Estimated by a model fitted to DFT

Within ML-r²SCAN+rVV10, orthorhombic ScAlO3(100)/cubic KTaO3(110) is found to have a work of separation of 1.6 J/m². Pm-3m PrHg(110) on P4/mcc NbTe4(100) was studied in ML-r²SCAN+rVV10, where its work of separation equals 1.5 J/m².